# Estimates from a network trained on simulations for known or invented materials

ML-r2SCAN meta-GGA predicts that rhombohedral LiLa4Sc3 [R-3m, rhombohedral] has a rigidity modulus of 17.9 GPa.
ML-r2SCAN+rVV10 predicts that Pt(111) on LaB6(111) (calcium hexaboride structure) (remark: this method failed a lab check) has a work of separation W_sep of 3.13 J/m².
ML-r2SCAN+rVV10 gives orthorhombic SbAs18H30RhC18Br4 [Fdd2, orthorhombic] a m_e* of 2.30 m_e.
ML-r2SCAN+rVV10 gives monoclinic YAsSe4 [Cc, monoclinic] an E_f of -0.88 eV atom⁻¹.